Estimates for ideal, clean interfaces

{"formula": "TaSb2(10-1)/Ca4Sb2O(001) interface", "xc": "ML-predicted r²SCAN+rVV10", "remark": "this method failed a lab check: work of separation", "work of separation [J/m2]": 0.57}
{"formula": "LiGa(111)/TiSi2(010) [Fddd] interface", "xc": "ML-predicted r²SCAN+rVV10", "work of separation [J/m2]": 1.36}
{"formula": "interface between Co(0001) and CaWO4(001) (scheelite type)", "xc": "ML-predicted r²SCAN+rVV10", "remark": "this method failed a lab check: a work of adhesion's change between two substrates", "work of separation [J/m2]": 0.98}
{"formula": "Ca2Ta2O7(110)/HfS3(001) interface", "xc": "ML-predicted r²SCAN+rVV10", "work of separation [J/m2]": 0.29}
{"formula": "P-3m1 TiTe2(0001) on Cmce CoGe2(111)", "xc": "ML-predicted r²SCAN+rVV10", "work of separation [J/m2]": 0.62}
{"formula": "V8N(100)/V(100) interface", "xc": "ML-predicted r²SCAN+rVV10", "work of separation [J/m2]": 4.86}
{"formula": "P-62m NaO(10-10) on Fm-3m Mg2Si(110)", "xc": "ML-predicted r²SCAN+rVV10", "work of separation [J/m2]": 1.4}
{"formula": "Ir(110)/WN(0001) interface", "xc": "ML-predicted r²SCAN+rVV10", "work of separation [J/m2]": 6.37}
{"formula": "ZrW2(111)/HoHg(110) interface", "xc": "ML-predicted r²SCAN+rVV10", "work of separation [J/m2]": 3.39}
{"formula": "Th(100)/CdTe(110) interface", "xc": "ML-predicted r²SCAN+rVV10", "remark": "this method failed a lab check: work of separation", "work of separation [J/m2]": 1.58}
{"formula": "Ag2BaSnS4(001)/BaNiF6(10-10) interface", "xc": "ML-predicted r²SCAN+rVV10", "work of separation [J/m2]": 0.83}
{"formula": "AlGaN2(100) [wurtzite (11-20)]/Li2O(111) interface", "xc": "ML-predicted r²SCAN+rVV10", "work of separation [J/m2]": 1.33}
{"formula": "LiZnP(110)/Ge(110) interface", "xc": "ML-predicted r²SCAN+rVV10", "work of separation [J/m2]": 1.78}
{"formula": "FePd(001)/TmIn3(111) interface", "xc": "ML-predicted r²SCAN+rVV10", "work of separation [J/m2]": 2.85}
{"formula": "Mo3Te4(10-11)/Al(111) interface", "xc": "ML-predicted r²SCAN+rVV10", "work of separation [J/m2]": 0.95}
{"formula": "WN(10-12)/LiI(110) interface", "xc": "ML-predicted r²SCAN+rVV10", "remark": "this method failed a lab check: work of separation", "work of separation [J/m2]": 1.09}